| compound | symmetry | case | method | γ_surf [J/m²] |
|---|---|---|---|---|
| BiAgTe | #12 | (001) surface | ML-r²SCAN+rVV10 | 0.32 |
| Hf2V3Ga4 | P21/c | (100) surface | ML-DFT-r2SCAN | 1.98 |